Properties predicted by machine learning (not simulated directly).

## AgZrCo2O7 in C2
ML-DFT-r2SCAN results
first-order pressure coefficient of the electronic gap: 3 meV/GPa

## Rh(SeO4)2 in C2/m
ML-r2SCAN+rVV10 results
first-order pressure coefficient of the electronic gap: -35 meV/GPa

## Si12H8MnMoN2O4 in P21/m
ML-r2SCAN+rVV10 results
first-order pressure coefficient of the electronic gap: -46 meV/GPa

## Rb8Al5H15 in Fd-3
ML-DFT-r2SCAN results
first-order pressure coefficient of the electronic gap: -37 meV/GPa

## SrBaV2O7 in P2_1/c
ML-DFT-r2SCAN results
first-order pressure coefficient of the electronic gap: 8 meV/GPa

## Ca2CF8 in C2/m
ML-DFT-r2SCAN results
first-order pressure coefficient of the electronic gap: 41 meV/GPa

## C3F5NO3 in P2_1/c
ML-r2SCAN+rVV10 results
first-order pressure coefficient of the electronic gap: -22 meV/GPa

## Li2TbYTe4 in C2/m
ML-r2SCAN+rVV10 results
remark: 4f levels left out
first-order pressure coefficient of the electronic gap: -108 meV/GPa

## AgBiMg2F8 in Cmmm
ML-r2SCAN+U results
first-order pressure coefficient of the electronic gap: -12 meV/GPa

## TlSnAsS4 in Pna2_1
ML-r2SCAN+rVV10 results
first-order pressure coefficient of the electronic gap: -187 meV/GPa

## V3SnS5O2 in Pm
ML-r2SCAN+rVV10 results
first-order pressure coefficient of the electronic gap: -17 meV/GPa

## Sr5La2RuO9 in P2
ML-DFT-r2SCAN results
first-order pressure coefficient of the electronic gap: -4 meV/GPa

## Ba2GaTiS5 in Cmc2_1
ML-DFT-r2SCAN results
first-order pressure coefficient of the electronic gap: -19 meV/GPa

## HfSe3 (hafnium triselenide) in P2_1/m
ML-r2SCAN+rVV10 results
first-order pressure coefficient of the electronic gap: -131 meV/GPa

## C5H3CoN8NaO2 in C2/c
ML-r2SCAN+rVV10 results
first-order pressure coefficient of the electronic gap: -20 meV/GPa

## C26H29HgNO3 in P1
ML-r2SCAN+rVV10 results
first-order pressure coefficient of the electronic gap: -91 meV/GPa

## Pr3ReO7 in Cmcm
ML-DFT-r2SCAN results
remark: 4f levels left out
first-order pressure coefficient of the electronic gap: -2 meV/GPa

## Sc7AlW4O24 in Pm
ML-DFT-r2SCAN results
first-order pressure coefficient of the electronic gap: 8 meV/GPa

## Ba8Y4CuPa3O24 in I4/mmm
ML-DFT-r2SCAN results
first-order pressure coefficient of the electronic gap: 16 meV/GPa

## BiSb3Te3Se3 in Cm
ML-r2SCAN+rVV10 results
first-order pressure coefficient of the electronic gap: -136 meV/GPa

## Rb2Se2O7 in C2/c
ML-DFT-r2SCAN results
first-order pressure coefficient of the electronic gap: 42 meV/GPa

## NaReO4 in Ima2
ML-DFT-r2SCAN results
first-order pressure coefficient of the electronic gap: -30 meV/GPa

## TlAlS2 in C2/c
ML-DFT-r2SCAN results
first-order pressure coefficient of the electronic gap: -82 meV/GPa

## Sr2VN3 in Cmce
ML-DFT-r2SCAN results
first-order pressure coefficient of the electronic gap: 8 meV/GPa